# Neural-network predictions for known or invented materials (not simulated directly)

In0.3125Al0.25Ga0.4375P/AlAs1−xPx (x = 0.6875) on a (001) GaAs substrate was studied in ML-HSE06 with spin–orbit coupling (remark: this method failed a lab check), where its valence band offset of In0.3125Al0.25Ga0.4375P with respect to AlAs0.3125P0.6875 equals 0.21 eV.
Within an ML model of a learned potential, a-TaSiLaOxNy (Ta:Si:La = 50:26:24, O:N = 80:20) is found to have a density ρ of 6.09 g/cm3.
BL Sb2SeS2 was studied in ML-r2SCAN+rVV10 (remark: this method failed a lab check), where its work of adhesion equals 0.287 J m-2.
a-Ta0.45Al0.34Mg0.21O1.845 was studied in ML-r2SCAN+rVV10 (remark: a learned potential made the glass), where its E-modulus equals 114 GPa.
the HfSiO4/Ta3Ni interface was studied in ML-r2SCAN (remark: a learned potential made the glass; this method failed a lab check), where its effective gate work function φm,eff equals 4.18 eV.
Within ML-r2SCAN, Hf3Pd in Pnma is found to have a K0 of 122 GPa.
GaIn2S4 in I-42m was studied in ML-r2SCAN+rVV10, where its predicted bandgap equals 0.00 eV.
The H interstitial in yttrium molybdate in Pba2 was studied in ML-DD-RSH-CAM (remark: further charges may be stable), where its ε(-/0) − Ev equals 6.50 eV.